Estimates from a network trained on simulations for real and hypothetical materials

| Compound | Functional | Remark | CBM of the second layer relative to the first layer [eV] |
|---|---|---|---|
| InAsP (P content 62.5%)/InGaP (In content 43.75%) on a (001) GaAs substrate | ML-HSE06 with spin–orbit coupling | this method failed a lab check | 0.52 |
| Al₀.₃₇₅Ga₀.₆₂₅As₀.₉₃₇₅P₀.₀₆₂₅/InGaAs (In content 12.5%) on a (001) GaAs substrate | ML-HSE06 with spin–orbit coupling | this method failed a lab check | -0.48 |
| AlAsP (P content 43.75%)/HgZnSe (Hg content 6.25%) on a (001) GaAs substrate | ML-HSE06 with spin–orbit coupling | this method failed a lab check | -0.07 |
| In₀.₁₈₇₅Al₀.₁₂₅Ga₀.₆₈₇₅As/AlAsSb (Sb content 25%) on a (001) GaAs substrate | ML-HSE06 with spin–orbit coupling | this method failed a lab check | 0.10 |
| InAsP (P content 68.75%)/In₀.₁₂₅Al₀.₇₅Ga₀.₁₂₅As₀.₆₂₅Sb₀.₃₇₅ on a (001) In₀.₂₅Al₀.₇₅As₀.₇₅Sb₀.₂₅ substrate | ML-HSE06 with spin–orbit coupling | this method failed a lab check | 0.84 |
| GaAs/In₀.₂₅Al₀.₇₅As₀.₈₇₅P₀.₁₂₅ on a (110) GaAs substrate | ML-HSE06 with spin–orbit coupling | this method failed a lab check | 0.08 |
| GaAs/In₀.₇₅Al₀.₂₅As₀.₉₃₇₅P₀.₀₆₂₅ on a (110) InP substrate | ML-HSE06 with spin–orbit coupling | this method failed a lab check | 0.21 |
| MgSSe (Se content 43.75%)/In₀.₈₁₂₅Al₀.₁₈₇₅As₀.₇₅P₀.₂₅ on a (001) In₀.₈₇₅Al₀.₁₂₅As substrate | ML-HSE06 with spin–orbit coupling | this method failed a lab check | -0.97 |
| GaAsSb (Sb content 62.5%)/InGaAs (In content 62.5%) on a (001) InP substrate | ML-HSE06 with spin–orbit coupling | this method failed a lab check | -0.60 |
| Si0.4375Ge0.5625/GaP0.5Sb0.5 on Ge(110) | ML-HSE06 with spin–orbit coupling | this method failed a lab check | 0.21 |
| InGaAs (In content 81.25%)/In₀.₂₅Al₀.₇₅As₀.₇₅Sb₀.₂₅ on a (001) InP substrate | ML-HSE06 with spin–orbit coupling | this method failed a lab check | 1.05 |
| ZnSe0.3125Te0.6875/GaAs0.5Sb0.5 on InP(001) | ML-HSE06 with spin–orbit coupling | this method failed a lab check | -0.51 |